Machine-learning estimates, not calculations

Compound, Theory, Remark, Interface separation energy [J m-2]
SiO₂(101) (P4₁2₁2) with a fcc Pt(111) overlayer, surrogate r2SCAN+rVV10, this method failed a lab check: work of separation, 1.75
half-Heusler TaRuSb(110) with a rhombohedral LaAlO₃(11-20) overlayer, surrogate r2SCAN+rVV10, -, 1.52
tetragonal ZrSiSe(001) with a fcc Rh(100) overlayer, surrogate r2SCAN+rVV10, -, 2.03
hexagonal Zr(10-10) with a cubic TiIr₃(100) overlayer, surrogate r2SCAN+rVV10, -, 5.85